# Output of a DFT surrogate for known or invented materials (not simulated directly)

Within ML-r²SCAN+rVV10, Hf(0001) on Sn-ended Ti2SnC(0001) (211 MAX structure) (remark: this method failed a lab check) is found to have a W_sep of 3.42 J/m2.
a W (110)/GaN (11−20) (wurtzite structure) stack was studied in ML-r²SCAN+rVV10 (remark: this method failed a lab check), where its W_sep equals 2.91 J/m2.
Within ML-r²SCAN+rVV10, Mo(110) on WSi-ended W5Si3(110) (W5Si3 structure) (remark: this method failed a lab check) is found to have a W_sep of 5.05 J/m2.
Within ML-r²SCAN+rVV10, Li(110) on BeO(10−10) (wurtzite structure) (remark: this method failed a lab check) is found to have a W_sep of 0.65 J/m2.
a Nb (110)/TeO2 (101) (paratellurite structure) stack was studied in ML-r²SCAN+rVV10 (remark: this method failed a lab check), where its W_sep equals 4.56 J/m2.
Within ML-r²SCAN+rVV10, an AgMg (110)/Si2N2O (010) (sinoite structure) stack (remark: this method failed a lab check) is found to have a W_sep of 1.97 J/m2.
a Ga (010)/TiSi2 (001) (C49 structure) stack was studied in ML-r²SCAN+rVV10 (remark: this method failed a lab check), where its W_sep equals 2.05 J/m2.
Within ML-r²SCAN+rVV10, Ta(110) on VN(001) (rock salt structure) (remark: this method failed a lab check) is found to have a W_sep of 3.19 J/m2.
Within ML-r²SCAN+rVV10, an Au (111)/ZrSi (210) (FeB structure) stack (remark: this method failed a lab check) is found to have a W_sep of 2.57 J/m2.
Cu3Au(111) on ScB2(10−11) (aluminium diboride structure) was studied in ML-r²SCAN+rVV10 (remark: this method failed a lab check), where its W_sep equals 2.89 J/m2.
Within ML-r²SCAN+rVV10, In(101) on Al-ended LiAlO2(101) (γ-LiAlO2 structure) (remark: this method failed a lab check) is found to have a W_sep of 0.91 J/m2.
a Ni (111)/W5Si3 (101) (W5Si3 structure) stack was studied in ML-r²SCAN+rVV10 (remark: this method failed a lab check), where its W_sep equals 4.50 J/m2.